Compound & Space group & Functional & Remark & Minimum lattice thermal conductivity [W/(m K)] \\
\hline
LaCu$_{21}$Ag$_9$Ge$_2$Au$_2$ & R3 & ML-DFT (r2SCAN) & probably metallic, and in good metals electrons carry most of the heat & 0.719 \\
Ca$_3$Pd$_7$Bi$_4$ intermetallic & C2/m & ML-DFT (r2SCAN) & probably metallic, and in good metals electrons carry most of the heat & 0.468 \\